Machine-learning estimates, not calculations

bixbyite Sc₂O₃, migration of the Hf interstitial, +4 charge state / ML-hybrid DFT (HSE06) / migration barrier 2.27 eV
ordered zinc-blende Si₀.₅Ge₀.₅, migration of the Re interstitial, -1 charge state / ML-estimated hybrid DFT (HSE06) / migration barrier 1.44 eV
tetragonal TiSrO₃, migration of the N interstitial, +5 charge state / surrogate DFT (r2SCAN) / migration barrier 1.78 eV
rhombohedral AlLaO₃, migration of the Co interstitial, +2 charge state / estimated DFT (r2SCAN) / migration barrier 2.41 eV
wurtzite BeO, migration of the Pt interstitial, neutral / ML-predicted DFT (r2SCAN) / migration barrier 1.11 eV
garnet Al₅Y₃O₁₂, migration of the Hf interstitial, neutral / ML-hybrid DFT (HSE06) / migration barrier 1.13 eV
4H-SiC, migration of the Co_C–Vac_C pair, +3 charge state / estimated hybrid DFT (HSE06) / migration barrier 5.62 eV
ZnTe (space group F-43m), H migration by the interstitial mechanism, zinc-blende, charge -1 / estimated DFT (r2SCAN) / migration barrier 0.81 eV
C (space group Fd-3m), Be migration by the interstitial mechanism, diamond-cubic, charge +2 / ML-predicted DFT (r2SCAN) / migration barrier 1.25 eV
zinc-blende AlAs, migration of the O_As–Vac_As pair, +2 charge state / ML-predicted DFT (r2SCAN) / migration barrier 2.81 eV
MoS2 (space group P63/mmc), W migration by the interstitial mechanism, bulk 2H, charge +1 / estimated DFT (r2SCAN) / migration barrier 1.3 eV
wurtzite GaN, migration of the Cu interstitial, +2 charge state / surrogate DFT (r2SCAN) / migration barrier 0.8 eV
corundum Al₂O₃, migration of the Mn interstitial, neutral / ML-DFT (r2SCAN) / migration barrier 2.39 eV
rhombohedral YOF, migration of the P interstitial, +1 charge state / estimated DFT (r2SCAN) / migration barrier 1.19 eV
zircon-type HfSiO₄, migration of the P interstitial, +3 charge state / ML-DFT (r2SCAN) / migration barrier 1.75 eV
GaAs (space group F-43m), Cl migration by the vacancy mechanism, zinc-blende, on As's site, paired with a vacancy of As, charge +3 / ML-hybrid DFT (HSE06) / migration barrier 2.38 eV
diamond-cubic Si, migration of the Bi interstitial, +3 charge state / ML-estimated DFT (r2SCAN) / migration barrier 1.44 eV
zinc-blende GaP, migration of the Na interstitial, +1 charge state / ML-DFT (r2SCAN) / migration barrier 1.06 eV
tetragonal ZrO₂, migration of the Cl_O–Vac_O pair, +3 charge state / surrogate DFT (r2SCAN) / migration barrier 1.39 eV
La2O3 (space group P-3m1), S migration by the interstitial mechanism, hexagonal, charge 0 / estimated DFT (r2SCAN) / migration barrier 0.89 eV
zinc-blende BN, migration of the Be interstitial, +2 charge state / surrogate DFT (r2SCAN) / migration barrier 1.46 eV
cuprite Cu₂O, migration of the Re interstitial, +3 charge state / ML-estimated DFT (r2SCAN) / migration barrier 1.14 eV
wurtzite ZnO, migration of the Zr_Zn–Vac_Zn pair, neutral / ML-estimated hybrid DFT (HSE06) / migration barrier 1.54 eV
ordered ferroelectric Hf₀.₅Zr₀.₅O₂, migration of the Al interstitial, +1 charge state / ML-estimated DFT (r2SCAN) / migration barrier 1.99 eV